# Predictions of a model fitted to DFT for real and hypothetical materials

Task: estimate the ML-r2SCAN+rVV10 with HSE06 band edges result for Pd(001) on YPO4(100) (zircon structure).
Answer: electron barrier 4.2 eV

Q: What does ML-HSE06 + spin-orbit coupling give for In0.5625Al0.4375As0.875P0.125/Al0.9375In0.0625As grown on GaAs(110) (remark: this method failed a lab check)?
A: The hole barrier from the first layer into the second is 0.4 eV.

Q: What does ML-r2SCAN+rVV10 with HSE06 band edges give for the Ti5Si4(100) [P41212]/LiF(100) [Fm-3m] interface (remark: this method failed a lab check)?
A: The electron barrier is 4.5 eV.

Q: What does ML-DFT-HSE06 give for Sc3O2F5 (No. 62)?
A: The estimated band gap is 6.7 eV.

Task: estimate the ML-DFT-r2SCAN result for Ba3Hf5Ti2Rh5 (No. 7).
Answer: plasma frequency 2.0 eV

Task: estimate the ML-r2SCAN+rVV10 result for a (110)-oriented surface of BaTiSeS2 (No. 20).
Answer: ionization potential 5.2 eV

Q: What does ML-HSEsol give for KLi3TiS4 (No. 160)?
A: The estimated band gap is 3.6 eV.

Task: estimate the ML-DFT-r2SCAN result for Ag7Hg(AsO4)(SO4)U2 (P21).
Answer: shear modulus 17 GPa

Task: estimate the ML-DD-RSH-CAM result for a Li_{Zn} center in Zn2GeSiP4 (No. 82) (remark: further charges may be stable).
Answer: transition level above valence band (0/-1) 0.0 eV

Task: estimate the ML-DFT-r2SCAN result for Y9Cu21Te23S (No. 44).
Answer: bulk modulus 58 GPa

Q: What does an ML model of a dielectric-dependent hybrid + spin-orbit coupling give for β-Al0.25In0.5Ga1.25O3/β-Al1.25In0.25Ga0.5O3 on β-Al0.25In0.25Ga1.5O3(−201) (remark: this method failed a lab check)?
A: The hole barrier from the first layer into the second is 0.5 eV.

Task: estimate the ML-DFT-r2SCAN result for HfFeCoIn (No. 216).
Answer: energy of formation -0.1 eV per atom